Surrogate-model predictions

m-HfO2, Nb-on-Hf substitution and the Ta_Hf substitutional defect on neighbouring sites
functional: ML-estimated HSE06
remark: shallow levels aren't counted
transition level above valence band (0/-1): 4.75 eV